Estimates, from a fitted model

Columns: ML-estimated bandgap [electron volts]; ML-estimated characteristic Debye temperature [kelvin]
RbH3C2S3: 3.9, 200
LaGaO$_{2.94}$Se$_{0.06}$: 4.2, 480
NaHoAg$_2$TeS$_2$: 1.8, 210
Li$_{1.99}$Rb$_{0.01}$CO$_3$: 7.5, 530
CsTa3Se1.2S0.8O12: 3.9, 310
TlBi$_{1.95}$Fe$_{0.05}$O$_4$Cl: 2.0, 230
CuSn$_2$(SN)$_2$: 0.79, 290
EuBe$_2$Sb$_2$ (P-3m1): 0.61, 270
CsMg$_{0.1}$W$_{1.9}$O$_6$: 3.3, 290
Bi$_{0.25}$Cd$_{0.75}$Se: 1.2, 170
Cs0.9K0.1Br: 6.9, 140
RbBaCO$_3$F: 6.2, 270
RbZn$_2$AlO$_4$: 4.4, 400
K$_2$Ca$_{0.6}$Sr$_{2.4}$Mn$_2$P$_6$O$_{21}$: 5.1, 430
BaGa$_2$Al$_4$Bi$_4$O$_{16}$: 3.2, 350
Tl$_2$Pd$_3$Se$_4$: 0.9, 150